Estimated by a model fitted to DFT

| Crystal | Functional | Remark | Result |
|---|---|---|---|
| P-6m2 TaN(10-11) on Amm2 BaTiO3(010) | ML-estimated r2SCAN+rVV10 | this method failed a lab check: work of separation | work of separation per unit area 2.9 J/m2 |
| Ti₃AlC (100) (Pm3̄m)/Cu₃Au (100) (Pm3̄m) junction | ML-estimated r2SCAN+rVV10 | - | work of separation per unit area 3.2 J/m2 |
| calcium hexaboride-type YB₆ (111)/Zn (0001) interface | ML-estimated r2SCAN+rVV10 | this method has passed no lab check, and failed one on pairs that react | interface separation energy 1 J/m2 |
| MnPt (110) (P4/mmm)/Pt₃Si (101̄) (C2/m) junction | ML-estimated r2SCAN+rVV10 | - | work of separation per unit area 3.3 J/m2 |
| TbHg (110) (Pm3̄m)/MgMoN₂ (101̄0) (P6₃/mmc) junction | ML-estimated r2SCAN+rVV10 | this method failed a lab check: work of separation | work of separation per unit area 2.1 J/m2 |
| R-3m MoB2(01-12) on Pnma Bi2S3(100) | ML-estimated r2SCAN+rVV10 | this method failed a lab check: work of separation | work of separation per unit area 1.2 J/m2 |
| HoAs (100) (Fm3̄m)/BaH₂ (100) (Pnma) junction | ML-estimated r2SCAN+rVV10 | this method failed a lab check: work of separation | work of separation per unit area 1.1 J/m2 |
| Fm-3m HfB12(110) on Fm-3m CaF2(110) | ML-estimated r2SCAN+rVV10 | this method failed a lab check: work of separation | work of separation per unit area 1.4 J/m2 |
| rutile-type IrO₂ (110)/W (110) interface | ML-estimated r2SCAN+rVV10 | this method has passed no lab check, and failed one on pairs that react | interface separation energy 4.2 J/m2 |
| NiAl (110) (Pm3̄m)/Rb₂HgO₂ (001) (I4/mmm) junction | ML-estimated r2SCAN+rVV10 | this method failed a lab check: work of separation | work of separation per unit area 0.4 J/m2 |
| Ir (100) (Fm3̄m)/Cs₂S (001) (Pnma) junction | ML-estimated r2SCAN+rVV10 | this method failed a lab check: work of separation | work of separation per unit area 1.5 J/m2 |
| Os (101̄1) (P6₃/mmc)/CuAl₂ (110) (I4/mcm) junction | ML-estimated r2SCAN+rVV10 | - | work of separation per unit area 4.8 J/m2 |
| Mo₂N (101) (I4₁/amd)/TbHg (110) (Pm3̄m) junction | ML-estimated r2SCAN+rVV10 | - | work of separation per unit area 3.4 J/m2 |
| CdAs₂O₆ (101̄0) (P3̄1m)/BAs (100) (F4̄3m) junction | ML-estimated r2SCAN+rVV10 | - | work of separation per unit area 2.9 J/m2 |
| HfRu (100) (Pm3̄m)/In₂Si₂O₇ (010) (C2/m) junction | ML-estimated r2SCAN+rVV10 | this method failed a lab check: work of separation | work of separation per unit area 3.3 J/m2 |
| V₃B₂ (201) (P4/mbm)/YbPd (110) (Pm3̄m) junction | ML-estimated r2SCAN+rVV10 | - | work of separation per unit area 3 J/m2 |
| MnIr (110) (P4/mmm)/Ni₂Si (101) (Pnma) junction | ML-estimated r2SCAN+rVV10 | - | work of separation per unit area 4.3 J/m2 |
| C40-type TaSi₂ (101̄1)/Zr (0001) interface | ML-estimated r2SCAN+rVV10 | this method has passed no lab check, and failed one on pairs that react | interface separation energy 3.8 J/m2 |
| CuI (110) (F4̄3m)/ZrSe₃ (001) (P2₁/m) junction | ML-estimated r2SCAN+rVV10 | - | work of separation per unit area 0.2 J/m2 |
| Hf₂Te (100) (C2/m)/Cu₂HgGeS₄ (110) (I4̄2m) junction | ML-estimated r2SCAN+rVV10 | this method failed a lab check: work of separation | work of separation per unit area 1.5 J/m2 |
| TiRe (100) (Pm3̄m)/PbClF (001) (P4/nmm) junction | ML-estimated r2SCAN+rVV10 | this method failed a lab check: work of separation | work of separation per unit area 1.2 J/m2 |
| NiAl (110) (Pm3̄m)/LaZn (100) (Pm3̄m) junction | ML-estimated r2SCAN+rVV10 | - | work of separation per unit area 2.5 J/m2 |
| Zr₂Se (100) (Pnnm)/HoTl (110) (Pm3̄m) junction | ML-estimated r2SCAN+rVV10 | - | work of separation per unit area 1.8 J/m2 |
| P6/mmm LaCu2(10-10) on Fm-3m PrH2(110) | ML-estimated r2SCAN+rVV10 | - | work of separation per unit area 1.8 J/m2 |
| Co (0001) (P6₃/mmc)/YH₂ (110) (Fm3̄m) junction | ML-estimated r2SCAN+rVV10 | - | work of separation per unit area 2.1 J/m2 |
| Ga (100) (Cmce)/Ta₂B (101) (I4/mcm) junction | ML-estimated r2SCAN+rVV10 | - | work of separation per unit area 3.5 J/m2 |
| NbP (101) (I4₁md)/Pb₃O₄ (100) (Pbam) junction | ML-estimated r2SCAN+rVV10 | this method failed a lab check: work of separation | work of separation per unit area 2.8 J/m2 |
| Co₂MnGe (100) (Fm3̄m)/Ir (111) (Fm3̄m) junction | ML-estimated r2SCAN+rVV10 | - | work of separation per unit area 5.2 J/m2 |
| V (110) (Im3̄m)/PtO₂ (110) (Pnnm) junction | ML-estimated r2SCAN+rVV10 | this method failed a lab check: work of separation | work of separation per unit area 6 J/m2 |
| TiAl₃ (001) (I4/mmm)/ZrGeO₄ (001) (I4₁/a) junction | ML-estimated r2SCAN+rVV10 | this method failed a lab check: work of separation | work of separation per unit area 1.7 J/m2 |
| Ru(0001) on BN(110) (zinc blende structure) | ML-estimated r2SCAN+rVV10 | this method failed its lab check | interface separation energy 2.1 J/m2 |
| CrB-type VB (111)/RuAl (110) interface | ML-estimated r2SCAN+rVV10 | this method has passed no lab check, and failed one on pairs that react | interface separation energy 4.7 J/m2 |